# Approximate values from a learned model for real and hypothetical materials (not first-principles results)

When ordered Sr₀.₅Ca₀.₅AgICl₂ (R3) is calculated with ML-DFT-HSE06, the predicted band gap in the presence of spin-orbit coupling is 3.74 eV.
When Ga vacancy in Sc3GaP4 (P-43m) (in the growth that favours it most) is calculated with ML-r²SCAN with HSE06 band edges (remark: further charges may be stable), the ΔEf(q = -1) with the Fermi energy at the VBM is 3.69 eV.
We ran ML-DFT-r2SCAN on Sc₂Zr₄Hf (R3m) and found that its Fermi-level density of states is 0.99 per eV per atom.
When CaAg₄Sn₆ (I4̄2m) is calculated with ML-DFT-r2SCAN, the Fermi-level density of states is 0.382 per eV per atom.
When Sr₂PdAu₄Ga₃ (P4̄m2) is calculated with ML-DFT-r2SCAN, the lowest plasmon energy is 10.9 eV.
When an orthorhombic CuTe(001)/cubic IrAs₃(100) stack is calculated with ML-r²SCAN+rVV10 with HSE06 band edges (remark: this method failed a lab check), the p-type SBH is -0.23 eV.
We ran ML-r²SCAN shifted to the HSE06 gap on MnBF₄ (P2₁/c) and found that its static index of refraction (electronic only) is 1.427.
When AuV₄S₈ (F4̄3m) is calculated with ML-DFT-r2SCAN, the ε″ (interband, 1.5 eV) is 8.5.